compound & space group & system & theory & remark & result \\
\hline
AuSmAs$_2$ & Pnma & - & ML-DFT-r2SCAN & - & ρ(300 K) 55 μΩ cm \\
β-AlGaO$_3$/β-Al$_{0.75}$Ga$_{1.25}$O$_3$ interface, coherently strained to ($\bar{2}$01)-oriented β-In$_{0.25}$Ga$_{1.75}$O$_3$ & - & - & an ML model of a dielectric-dependent hybrid + SOC & this method failed a lab check & conduction band offset of β-Al$_{0.75}$Ga$_{1.25}$O$_3$ with respect to β-AlGaO$_3$ -0.24 eV \\
Pd$_2$La & Fd$\bar{3}$m & - & ML-DFT-r2SCAN & - & ρ(300 K) 30.2 μΩ cm \\
Se$_5$Ga$_6$O$_4$ & Pna2$_1$ & - & ML-r2SCAN+rVV10 & - & electron effective mass m* 0.258 m_0 \\
amorphous Si53La34Ti13 oxide & - & - & ML-DFT-HSE06 & a learned potential made the glass & estimated energy gap including band tails 4.91 eV \\
Ca4V6O12(O2) & Fmm2 & (110) surface & ML-DFT-r2SCAN & - & γ$_{surf}$ 1.25 J/m^2 \\
AlGaAs$_2$ (001)/ScNi$_2$Ga interface & - & - & ML-DFT-r2SCAN & - & interface energy E$_{int}$ 0.19 J/m^2 \\
SiO$_2$/HfO$_2$ (amorphous, oxide dipole layer with Ga/Pr = 50/50) & - & - & ML-DFT-r2SCAN & a learned potential made the glass; this method failed a lab check; the HfO2 is largely crystalline & ΔV$_T$ -0.331 V \\
In$_6$Al$_3$As$_2$P$_{13}$ & Aea2 & - & ML-r2SCAN, quasi-harmonic to first order & - & r²SCAN orientation-averaged coefficient of linear thermal expansion at 300 K 4.9 ppm/°C \\
FeInCdO$_4$(001) surface & Cmcm & from the bulk band edges & ML-DFT-r2SCAN & - & ionization potential 5.54 eV \\
AgHf$_2$Sc$_6$(109) surface & I4/mmm & - & ML-DFT (LDA) & - & γ$_{surf}$ 1.46 J/m^2 \\
a-Ge$_{14}$Si$_{41}$As$_{21}$Sb$_{24}$ & - & - & ML-r2SCAN+rVV10 & a learned potential made the glass & E$_{form}$ 0.13 eV/atom \\
CuPd(110) on SiC(10−10) (4H structure) & - & - & ML-r2SCAN+rVV10 & this method failed a lab check & interface separation energy 3.16 J/m^2 \\
Sn$_3$Y$_2$O$_7$S$_2$(100) surface & Cmc2$_1$ & - & ML-DFT-r2SCAN & - & ionization potential 6.63 eV \\
interface between Zn (0001) and BaO-terminated BaTiO$_3$ (001) & - & - & ML-r2SCAN+rVV10 & this method failed a lab check & interface separation energy 0.65 J/m^2 \\
Sn$_2$MoNb & P$\bar{3}$ & - & ML-DFT-PBEsol & - & E$_{form}$ 0.00 eV/atom \\
Fm-3m TiN(100) on P63/mmc Na3Sb(10-10) & - & - & ML-r2SCAN+rVV10 & this method failed a lab check & work of separation per unit area 0.44 J/m^2 \\
Cu$_{20}$TlLi$_3$Se$_4$ & I4cm & - & ML-DFT-r2SCAN & - & ρ(300 K) 20.1 μΩ cm \\
C22H14N2 & P-1 & (010) surface & ML-DFT-r2SCAN & - & ionization potential 5.11 eV \\
Na3Sc9Ta2Te13 & R-3m & (0001) surface & ML-DFT-PBEsol & - & WF 1.79 eV \\
amorphous 66.7ZrO$_2$-26.7La$_2$O$_3$-6.7Ga$_2$O$_3$ (mol%) & - & - & ML-r2SCAN with HSE06's shift & a learned potential made the glass; this method failed a lab check & estimated optical band gap (Tauc) 5.22 eV \\
SiGe (001)/Pt$_3$Si interface & - & - & ML-DFT-r2SCAN & - & interface energy E$_{int}$ -0.23 J/m^2 \\
NbSi$_4$P$_4$Ir$_2$ & P6$_3$mc & - & ML-DFT-r2SCAN & - & estimated electronic band gap 0.00 eV \\
WB$_2$ (0001) (P6$_3$/mmc)/Cu$_2$CdSiTe$_4$ (110) (I$\bar{4}$2m) & - & - & ML-r2SCAN+rVV10 & this method failed a lab check & work of separation per unit area 2.55 J/m^2 \\
a-Si$_{0.63}$Al$_{0.37}$O$_{0.388}$N$_{0.951}$ & - & - & ML-DFT-r2SCAN & a learned potential made the glass & static dielectric constant 8.7 \\
KTa0.5Sb0.5O3/K0.5Ag0.5NbO3 on AgNbO3(001) & - & - & an ML model of a dielectric-dependent hybrid + SOC & this method failed a lab check & valence band offset of KTa$_{0.5}$Sb$_{0.5}$O$_3$ with respect to K$_{0.5}$Ag$_{0.5}$NbO$_3$ -0.99 eV \\
a-Ge$_{29}$As$_{23}$Te$_{40}$Se$_8$ & - & - & ML-DFT-HSE06 & a learned potential made the glass & estimated E$_g$ (without band tails) 1.39 eV \\
C$_{15}$H$_{18}$O$_3$ & C2 & - & ML-r2SCAN+rVV10 & - & electron effective mass m* 4.0 m_0 \\
Sr$_2$SnF & Fd$\bar{3}$m & - & ML-r2SCAN+rVV10 & - & ω$_p$ 2.04 eV \\
TiLa$_3$Ag$_3$Te$_8$ & R$\bar{3}$m & - & ML-r2SCAN+rVV10 & - & E$_{form}$ -1.03 eV/atom \\
Zr$_3$SiO$_8$ & P$\bar{4}$3m & - & ML-DFT-r2SCAN & - & static k value 19.5 \\
WO2Cl2 & Pmc21 & S on Cl's site & ML-DD-RSH-CAM & further charges may be stable & E(+/0) - E$_{VBM}$ 2.89 eV \\